# Learned estimates of DFT results for materials that may not exist

Calculations on a-Te-As-Ge (29 at.% As and 17 at.% Ge, balance Te) with ML-r2SCAN+rVV10 (remark: a learned potential made the glass) yield an energy of formation of 0.09 eV/atom.
Calculations on the (100) facet of NaPb [Fd-3m] with ML-DFT-r2SCAN yield an E_vac − EF of 3.06 eV.
With ML-r2SCAN+rVV10 with HSE06 band edges, we obtain for the CuAu (101)/orthorhombic perovskite-type NaTaO3 (001) interface an n-type barrier height of 0.45 eV.
Calculations on the (11-20) surface of ZnBe4Se5 [R3m] with ML-r2SCAN+rVV10 yield a γ_surf of 0.63 J/m2.
With ML-r2SCAN, quasi-harmonic to first order, we obtain for Al2AuPd2 [R3m] a mean linear thermal expansion coefficient at 300 K from r2SCAN of 13.4 ×10⁻⁶ K⁻¹.
With ML-r2SCAN with hybrid band edges, we obtain for amorphous Si0.6Cd0.4O1.6 on Si (remark: a learned potential made the glass; this method failed a lab check) an electron tunneling barrier of 0.51 eV.
Calculations on 2L-Pb3As2Te6 with ML-r2SCAN+rVV10 (remark: this method failed a lab check) yield a work of separation of 0.349 J/m2.
With ML-r2SCAN+rVV10, we obtain for the Ti (0001)/Ca-terminated orthorhombic perovskite-type CaZrO3 (010) interface (remark: this method failed a lab check) a work of separation of 1.89 J/m2.
Calculations on the (041) facet of BaLiSe3Y [Cmcm] with ML-r2SCAN+rVV10 yield an IP of 5.06 eV.
With ML-r2SCAN+rVV10, we obtain for the As_Bi–Bi_As double antisite in AsBi2Te2 [C2/m] (charge: 0) an antisite pair formation energy (nearby sites) of 0.25 eV.
Calculations on the (101) facet of Ru9Ta6V2Zn [P-421m] with an ML model of the study of adsorption in HSE06 (starting from r2SCAN+rVV10's structures) yield an O adsorption energy (HSE06) of -2.04 eV.
With ML-r2SCAN+rVV10, we obtain for amorphous phosphorus zirconium silicon oxide (P0.48Zr0.33Si0.19O2.24) (remark: a learned potential made the glass) a mass density ρm of 3.25 g cm⁻³.
With ML-DFT-r2SCAN, we obtain for a neutral missing Si atom in CuSi3 [I4/mmm] (at the Si-rich extreme) an E_form of 1.32 eV.
Calculations on the (010) facet of Br5LiSn2 [Imm2] with ML-r2SCAN+rVV10 yield an IP of 6.50 eV.
Calculations on the Cd (0001)/rhenium trioxide-type ReO3 (110) interface with ML-r2SCAN+rVV10 (remark: this method failed a lab check) yield a work of separation of 0.65 J/m2.
With ML-r2SCAN+rVV10, we obtain for the (102) surface of Cu3NiS4 [I-42m] a γ_surf of 0.74 J/m2.
Calculations on Al17CrHfTi18 [P-42m] with ML-DFT-r2SCAN yield an ωp of 2.06 eV.
Calculations on amorphous SiO2/HfO2 with an oxide layer of 75% Ba and 25% Zr with ML-DFT-r2SCAN (remark: a learned potential made the glass; this method failed a lab check; the HfO2 is largely crystalline) yield a threshold voltage shift of -1.134 V.
Calculations on Ca5MoO19V7 [P21/c] with ML-r2SCAN+U and HSE06 yield an ε∞ of 6.10.
Calculations on the Ge0.5Si0.5O1.22N0.52/GaN insulator-semiconductor interface with ML-r2SCAN with hybrid band edges (remark: a learned potential made the glass; this method failed a lab check) yield an electron tunneling barrier of 1.84 eV.
With ML-r2SCAN+rVV10, we obtain for Ba3STe2 [P-3m1] a me* of 0.41 m0.
With ML-r2SCAN+rVV10, we obtain for CrSe3Te2Y3 [P4/mmm] a predicted bandgap of 0.00 eV.
With ML-DFT-r2SCAN, we obtain for CoCu3FeS5 [P1] a ΔHf of -0.41 eV/atom.
With ML-DD-RSH-CAM with spin-orbit coupling, we obtain for Cs6K5Rb4As5 [Fm-3m] a predicted bandgap of 1.52 eV.
With ML-DFT-r2SCAN, we obtain for AuHgPb2RaTh [P3m1] an electrical resistivity at 300 K of 94 micro-ohm cm.
With ML-r2SCAN+rVV10, we obtain for C2HAgN4O2 [P21/c] a ΔHf of 0.07 eV/atom.
With ML-DFT-r2SCAN, we obtain for Fe3Al deposited on Al2O3, with 4.5 O/nm² at the interface (remark: a learned potential made the glass) an unrelaxed Wad of 2.47 J/m2.
With ML-DFT-r2SCAN, we obtain for ordered Mg0.9375Cd0.0625Se [I-43m] a bulk modulus of 49.4 GPa.
Calculations on β-Al0.75In0.5Ga0.75O3/β-AlIn0.25Ga0.75O3, (−201) orientation, at the in-plane lattice constant of β-Ga2O3 with an ML model of a dielectric-dependent hybrid with spin–orbit coupling (remark: this method failed a lab check) yield a ΔEv (first layer relative to the second layer) of 0.36 eV.
Calculations on Bi2CeHfMn4 [P42/mmc] with ML-r2SCAN+rVV10 yield a predicted bandgap of 0.00 eV.
Calculations on Cs3F21Ni5Sr4 [Cm] with ML-r2SCAN+U yield a predicted bandgap of 4.87 eV.
With ML-r2SCAN+rVV10, we obtain for a-IGZO (In:Zn:Ga = 71:25:4) (remark: a learned potential made the glass) a mass density ρm of 6.59 g cm⁻³.